Surrogate-model predictions for real and hypothetical materials (not first-principles results).

ML-r2SCAN+rVV10 gives CsAsSe$_2$ (#2) a modulus of elasticity in shear of 6.8 GPa.

ML-DFT (r2SCAN) gives RbW$_2$S$_6$ (#51) a compression modulus of 24.4 GPa.

ML-DFT (r2SCAN) gives Na$_4$Mg$_9$Ag$_2$As$_8$ (#81) a mean linear CTE at 300 K of 18.0 ×10⁻⁶ K⁻¹.

ML-r2SCAN+rVV10 gives hafnium lanthanum titanium oxide glass (Hf$_{0.66}$La$_{0.19}$Ti$_{0.15}$O$_{1.905}$) (remark: a learned potential made the glass) a modulus of elasticity of 127 GPa.

ML-r2SCAN+rVV10 predicts that monolayer phosphorene on Co(10-10) has an unrelaxed W$_{sep}$ of 3.82 J m-2.

ML-r2SCAN+rVV10 with HSE06 band edges predicts that rhombohedral Pt$_3$Te$_4$(0001) on a trigonal GaPO$_4$(10$\bar{1}$0) substrate, lattice match 2 (remark: this method failed a lab check) has an electron Schottky barrier of 0.87 eV.

ML-r2SCAN+rVV10 with HSE06 band edges gives a Li dopant on a Zn site in Zn$_2$SnSe$_4$ (#82) (defect formation energy minimized over growth conditions) (remark: further charges may be stable) a formation energy with the Fermi level at midgap of 0.34 eV.

ML-hybrid DFT (HSE06) predicts that Rb$_2$AgLuF$_6$ (#87) (remark: without LO-TO splitting) has a highest-frequency Γ mode without LO–TO splitting of 504 cm-1.

ML-r2SCAN+rVV10 predicts that tetragonal Hf$_3$Te$_2$(001)/cubic CdS(100) (remark: this method failed a lab check) has a work of separation per unit area of 0.38 J m-2.

ML-r2SCAN+rVV10 with HSE06 band edges predicts that the 1L α-In$_2$Se$_3$ (octahedral In down)/Ga(010) interface (remark: this method failed a lab check) has an electron Schottky barrier of -0.27 eV.

ML-DFT (r2SCAN) gives the ScNi/AlGaAs$_2$(110) interface a specific interfacial energy of -0.44 J m-2.

ML-r2SCAN+rVV10 gives CsPuZr$_2$AuBr$_{15}$ (#36) an average electron effective mass of 11.1 m0.